At the ML-r2SCAN+rVV10 with HSE06 band edges level, a missing Ba atom (V_Ba) in BaSrMgP2 in Cmc2_1 (remark: further charges may be stable) shows a (0/−1) acceptor level above the valence band of 0.23 eV.

According to ML-r2SCAN with HSE06 band edges, Si-site vanadium in olivine-type calcium thiosilicate (remark: further charges may be stable) has a (0/−1) acceptor level above the valence band of 2.53 eV.

At the ML-DD-RSH-CAM level, Te-site N (N_Te) in LiCeOTe in P4/nmm (remark: further charges may be stable) shows a (0/−1) acceptor level above the valence band of 1.95 eV.

At the ML-hybrid DFT (HSE06) level, Bi-site Pb (Pb_Bi) in BiLa3O6 in P2_1/c (remark: further charges may be stable) shows a (0/−1) acceptor level above the valence band of 0.89 eV.

According to ML-hybrid DFT (HSE06), Si-site P (P_Si) in orthorhombic inverse perovskite Sr3SiO (remark: further charges may be stable) has a (0/−1) acceptor level above the valence band of 0.89 eV.

According to ML-hybrid DFT (HSE06), O-site F (F_O) in Cs2Li2CeO4 in C2/m (remark: further charges may be stable) has a (0/−1) acceptor level above the valence band of 4.04 eV.

At the ML-r2SCAN with HSE06 band edges level, interstitial O in MgGe2O5 in Cmcm (remark: further charges may be stable) shows a (0/−1) acceptor level above the valence band of 2.95 eV.

According to ML-r2SCAN with HSE06 band edges, Y on Ga's site in YGaO3 in R-3c (remark: further charges may be stable) has a (0/−1) acceptor level above the valence band of 5.96 eV.

At the ML-hybrid DFT (HSE06) level, H vacancy in C18H13N3 in P-1 (remark: further charges may be stable) shows a (0/−1) acceptor level above the valence band of 2.52 eV.

At the ML-hybrid DFT (HSE06) level, a Te-on-Ag antisite (Te_Ag) in Li4Ag2Te3 in P-3m1 (remark: further charges may be stable) shows a (0/−1) acceptor level above the valence band of 0.75 eV.

According to ML-r2SCAN+rVV10 with HSE06 band edges, Zn-site Li (Li_Zn) in AgCuZnSnTe4 in I-4 (remark: further charges may be stable) has a (0/−1) acceptor level above the valence band of 0.04 eV.

At the ML-hybrid DFT (HSE06) level, O-site N (N_O) in TiSi2O6 in C2/c (remark: further charges may be stable) shows a (0/−1) acceptor level above the valence band of 2.58 eV.

At the ML-DD-RSH-CAM level, a missing Nb atom (V_Nb) in NbAg3TeSeS2 in Cmm2 (remark: further charges may be stable) shows a (0/−1) acceptor level above the valence band of 1.16 eV.

According to ML-DD-RSH-CAM, Ga-site Mg (Mg_Ga) in gallium(III) antimonide in P6_3mc (remark: further charges may be stable) has a (0/−1) acceptor level above the valence band of 0.01 eV.

At the ML-hybrid DFT (HSE06) level, Si-site Cr (Cr_Si) in Si7Ag14Ge3Se4S21 in P2_1/c (remark: further charges may be stable) shows a (0/−1) acceptor level above the valence band of 0.83 eV.

At the ML-r2SCAN with HSE06 band edges level, Li on Hf's site in CsHf2N3 in Cmc21 (remark: further charges may be stable) shows a (0/−1) acceptor level above the valence band of 0.82 eV.

According to ML-r2SCAN with HSE06 band edges, F-site S (S_F) in ZnAu2F8 in P2_1/c (remark: further charges may be stable) has a (0/−1) acceptor level above the valence band of 3.36 eV.

According to ML-hybrid DFT (HSE06), a missing vanadium atom (Va_V) in V2Pd3Se8 in Pbam (remark: further charges may be stable) has a (0/−1) acceptor level above the valence band of 0.69 eV.

According to ML-hybrid DFT (HSE06), Li on Be's site in Be2Ge2As3P in C2 (remark: further charges may be stable) has a (0/−1) acceptor level above the valence band of 0.02 eV.

According to ML-r2SCAN+rVV10 with HSE06 band edges, a missing Se atom (V_Se) in Mo2Se3O in Pnma (remark: further charges may be stable) has a (0/−1) acceptor level above the valence band of 0.91 eV.

At the ML-r2SCAN+rVV10 with HSE06 band edges level, Se-site P (P_Se) in BaAsSe3 in P2_1/c (remark: further charges may be stable) shows a (0/−1) acceptor level above the valence band of 1.22 eV.

At the ML-hybrid DFT (HSE06) level, Zr on In's site in CuInSiS4 in I-4 (remark: further charges may be stable) shows a (0/−1) acceptor level above the valence band of 2.49 eV.

According to ML-hybrid DFT (HSE06), Se on F's site in Al2SnO4F2 in Pnma (remark: further charges may be stable) has a (0/−1) acceptor level above the valence band of 3.34 eV.

At the ML-hybrid DFT (HSE06) level, In-site Mg (Mg_In) in CuIn3P2Te2 in P-4m2 (remark: further charges may be stable) shows a (0/−1) acceptor level above the valence band of 0.05 eV.

At the ML-r2SCAN with HSE06 band edges level, Cd-site Li (Li_Cd) in cadmium monosulfide in F-43m (remark: further charges may be stable) shows a (0/−1) acceptor level above the valence band of 0.25 eV.

According to ML-DD-RSH-CAM, a Cu-on-Zn antisite (Cu_Zn) in Cu2ZnGeTe4 in P2_1 (remark: further charges may be stable) has a (0/−1) acceptor level above the valence band of 0.01 eV.

According to ML-hybrid DFT (HSE06), a missing Pb atom (V_Pb) in Cs2PbGe in I4_1cd (remark: further charges may be stable) has a (0/−1) acceptor level above the valence band of 0.98 eV.

According to ML-hybrid DFT (HSE06), Se-site S (S_Se) in Ba2B4Se13 in P2_1/c (remark: further charges may be stable) has a (0/−1) acceptor level above the valence band of 2.04 eV.

At the ML-r2SCAN+rVV10 with HSE06 band edges level, Mg-site Li (Li_Mg) in SrMg2As2 in P-3m1 (remark: further charges may be stable) shows a (0/−1) acceptor level above the valence band of 0.06 eV.

According to ML-hybrid DFT (HSE06), Li on Mg's site in MgTe in P63/mmc (remark: further charges may be stable) has a (0/−1) acceptor level above the valence band of 0.00 eV.

According to ML-r2SCAN with HSE06 band edges, a Sb-on-Mg antisite (Sb_Mg) in Li3Mg5GeSb3 in R3m (remark: further charges may be stable) has a (0/−1) acceptor level above the valence band of 0.87 eV.

According to ML-hybrid DFT (HSE06), Sn-site Pt (Pt_Sn) in stannite AZTS (remark: further charges may be stable) has a (0/−1) acceptor level above the valence band of 0.83 eV.